ML-PBEsol with spin–orbit coupling gives Li2MgIn14Pt7 (P2/c) a phonon-limited resistivity at 300 K of 20.4 μΩ cm.
ML-r2SCAN+rVV10 predicts that indium aluminum oxide glass (Al/(In+Al) = 0.06) (remark: a learned potential made the glass) has a density of 6.71 g/cm³.
ML-r2SCAN+rVV10 with HSE06 band edges gives tetragonal AlInP2(112) [zincblende (110)] covered by orthorhombic Y3Ge4(001) (remark: this method failed a lab check) an electron barrier of 1.02 eV.
ML-r²SCAN predicts that a (1 0 1) slab of Bi24Ta2O41 (P222) has a surface energy of 0.51 J/m2.